ML-r2SCAN+rVV10 with HSE06 band edges gives scandium incorporated on the mercury sublattice in Hg2MgSe3 (#44) (remark: further charges may be stable) a (+1/0) defect level above the top of the valence band of 0.97 eV. ML-r2SCAN+rVV10 with HSE06 band edges gives monolayer PbI2 on Pd(111) (remark: this method failed a lab check) a barrier height ΦBn of 0.66 eV. ML-r2SCAN+rVV10 with HSE06 band edges gives RbF(100) [Fm-3m] covered by IrGe(001) [Pnma] (remark: this method failed a lab check) a barrier height ΦBn of 2.55 eV. ML-HSE06 + spin-orbit coupling gives the junction between AlAs and Al0.75Ga0.25As0.8125P0.1875, strained to GaAs (001) (remark: this method failed a lab check) a VBO (AlAs − Al0.75Ga0.25As0.8125P0.1875) of -0.08 eV. ML-r2SCAN+rVV10 gives single-layer MoSSe (Se side down) supported on PtTe an unrelaxed interfacial cleavage energy of 0.34 J m-2. ML-r2SCAN+rVV10 gives Te35Sb34Se31 glass (remark: a learned potential made the glass) a formation energy of -0.08 eV atom⁻¹. an ML model of the study of a defect (r2SCAN, against HSE06's band edges) gives interstitial Ni in HfSiO4 (I41/amd) (remark: further charges may be stable) a formation energy of the defect with the Fermi level at mid-gap, under growth conditions that favour it of 3.72 eV. ML-r2SCAN with HSE06 band edges gives the silicon vacancy in Rh2S6SiZn (#14) (at the defect's most favorable μ limit) (remark: further charges may be stable) a formation energy for EF in the middle of the band gap of 2.34 eV. ML-r2SCAN gives glassy Y87B7Ge6 (remark: a learned potential made the glass; the modulus is about 15% above a fully relaxed glass's) a tensile modulus of 41.2 GPa. ML-PBEsol gives the (103) surface plane of Hf3TiZn2 (#123) a work function of 4.30 eV. ML-r2SCAN+rVV10 predicts that Ti5Si4(101) [P41212] on LuN(100) [Fm-3m] (remark: this method failed a lab check) has a W_sep of 1.98 J m-2. ML-r2SCAN+rVV10 with HSE06 band edges gives GeAsSe(001) [Pnna] covered by CuAl(001) [C2/m] (remark: this method failed a lab check) a barrier height ΦBn of 0.95 eV. ML-r2SCAN with hybrid band edges predicts that the GaN–a-MgSnO3 interface (remark: a learned potential made the glass; this method failed a lab check) has a conduction band offset (MgSnO3 minus GaN) of -0.51 eV. ML-RPBE predicts that the (11-2) surface plane of Br5CdPd (#15) has a RPBE-calculated nitrogen adsorption energy ΔE_N* of 2.75 eV. ML-r2SCAN and r2SCAN+rVV10 gives Mo7S12Se4Ti (#2) an electronic dielectric constant of 14.0. an ML model of a dielectric-dependent hybrid + spin-orbit coupling gives the junction between NaSbO3 and LaAl0.25Sc0.75O3, strained to CaTiO3 (001) (remark: this method failed a lab check) a CBO (LaAl0.25Sc0.75O3 − NaSbO3) of 3.36 eV. ML-HSE06 gives N4NaReTh (#11) a predicted electronic band gap of 3.28 eV. ML-r2SCAN+rVV10 with HSE06 band edges gives single-layer phosphorene supported on Ni(100) (remark: this method failed a lab check) a barrier height ΦBn of 0.52 eV. ML-HSE06 predicts that O7Sc2Te2 (#15) has a predicted electronic band gap of 4.62 eV. ML-r2SCAN+rVV10 predicts that Ca6H8O5 (#13) has a predicted electronic band gap of 4.12 eV. an ML model of a dielectric-dependent hybrid + spin-orbit coupling gives the junction between AgTaO3 and LaAlO3, strained to SrTiO3 (001) (remark: this method failed a lab check) a VBO (AgTaO3 − LaAlO3) of 0.65 eV. ML-r2SCAN with hybrid band edges predicts that the GaN–a-Ca0.7Sr0.3O interface (remark: a learned potential made the glass; this method failed a lab check) has a conduction band offset (Ca0.7Sr0.3O1 minus GaN) of 1.01 eV. ML-HSE06 gives nitrate of soda (#160) a predicted electronic band gap of 5.03 eV. ML-r2SCAN predicts that CuGeH2O4 (#17) (remark: without LO-TO splitting) has a highest-frequency Γ mode without LO–TO splitting of 3224 1/cm.